Ni2Ga3Ge in Pnma, (132) surface by ML-DFT (r2SCAN) -> WF 4.54 eV
TiSi on O-terminated diamond(110) by ML-r²SCAN with HSE06 band edges (remark: this method failed a lab check) -> E_c − E_F at the interface 3.17 eV
Ir(110) contact to 1L BiOI by ML-r²SCAN+rVV10 -> rigid work of separation 0.97 J/m2
Bi(0001) on top of N-terminated ε-Fe2N-type Ta₂N(112̄1) by ML-r²SCAN+rVV10 (remark: this method failed a lab check) -> ideal work of separation (W_sep) 0.67 J/m2